Surrogate-model predictions

Within ML-r²SCAN+rVV10, Ti9Se2(100) [Pbam] grown on ZrO2(100) [P4_2/nmc] (remark: this method failed a lab check: work of separation) is found to have a work of separation of 2.5 J/m².

Ba2PCl(10-14) [R-3m] grown on AgI(100) [F-43m] was studied in ML-r²SCAN+rVV10, where its work of separation equals 0.7 J/m².

Within ML-r²SCAN+rVV10, P63/mmc NiSb(10-10) on Immm Na2PtO2(011) (remark: this method failed a lab check: work of separation) is found to have a work of separation of 0.8 J/m².

Im-3m Ta(100) on Pnma FeB(110) was studied in ML-r²SCAN+rVV10, where its work of separation equals 4.9 J/m².

Within ML-r²SCAN+rVV10, Pbcn FeAl3Si2(110) on Fd-3m ScNi2(111) is found to have a work of separation of 4.2 J/m².

InS(010) [Pnnm] grown on HfGeTe4(010) [Cmc2_1] was studied in ML-r²SCAN+rVV10, where its work of separation equals 0.3 J/m².

Ca(001) on MoN(10−10) was studied in ML-r²SCAN+rVV10 (remark: this method has passed no lab check, and failed one on pairs that react), where its work of separation equals 2.2 J/m².

Within ML-r²SCAN+rVV10, V5Si3(100) [I4/mcm] grown on AgLaOS(001) [P4/nmm] (remark: this method failed a lab check: work of separation) is found to have a work of separation of 2.9 J/m².

HoTl(110) [Pm-3m] grown on CrO2(100) [P4_2/mnm] was studied in ML-r²SCAN+rVV10, where its work of separation equals 3.5 J/m².

Within ML-r²SCAN+rVV10, Lu(10-11) [P6_3/mmc] grown on TiW(100) [Fd-3m] [bcc (100)] is found to have a work of separation of 3.2 J/m².

Within ML-r²SCAN+rVV10, PtSn(10-10) [P6_3/mmc] grown on CdCN2(11-20) [R-3m] (remark: this method failed a lab check: work of separation) is found to have a work of separation of 0.9 J/m².

Within ML-r²SCAN+rVV10, R-3m MgB9N(0001) on P63/mmc AgCoO2(0001) is found to have a work of separation of 2.4 J/m².

Within ML-r²SCAN+rVV10, GdVO4(110) [I4_1/amd] grown on YAlO3(110) [Pnma] is found to have a work of separation of 1.6 J/m².

Y2C(10-14) [R-3m] grown on Sr3BiN(110) [Pm-3m] was studied in ML-r²SCAN+rVV10 (remark: this method failed a lab check: work of separation), where its work of separation equals 0.7 J/m².

Within ML-r²SCAN+rVV10, Pa-3 PtP2(100) on Fm-3m Ba2MgWO6(100) is found to have a work of separation of 1.6 J/m².

Within ML-r²SCAN+rVV10, In(101) on LaInO3(001) (remark: this method failed a lab check: a work of adhesion's change between two substrates) is found to have a work of separation of 0.9 J/m².

Mg(0001) on Li2O(111) (antifluorite structure) was studied in ML-r²SCAN+rVV10 (remark: this method failed a lab check: a work of adhesion's change between two substrates), where its work of separation equals 0.3 J/m².

Within ML-r²SCAN+rVV10, NbN(10-11) [P-6m2] grown on CuAl2(101) [I4/mcm] is found to have a work of separation of 3 J/m².

Within ML-r²SCAN+rVV10, Pt(100) [Fm-3m] grown on AgGaS2(101) [I-42d] (remark: this method failed a lab check: work of separation) is found to have a work of separation of 2.1 J/m².

Within ML-r²SCAN+rVV10, MoN(10-10) [P6_3mc] grown on NiB(010) [Cmcm] is found to have a work of separation of 3.1 J/m².

Within ML-r²SCAN+rVV10, Cu3Au(111) [Pm-3m] grown on TiW(111) [Fd-3m] [bcc (111)] is found to have a work of separation of 3.4 J/m².

SrIn2P2(10-10) [P6_3/mmc] grown on SrF2(110) [Fm-3m] was studied in ML-r²SCAN+rVV10, where its work of separation equals 0.4 J/m².

Within ML-r²SCAN+rVV10, Dy(0001) [P6_3/mmc] grown on W2C(101) [Pbcn] is found to have a work of separation of 4.3 J/m².

P63/mmc Ru(0001) on R-3m B6O(0001) was studied in ML-r²SCAN+rVV10 (remark: this method failed a lab check: work of separation), where its work of separation equals 4.7 J/m².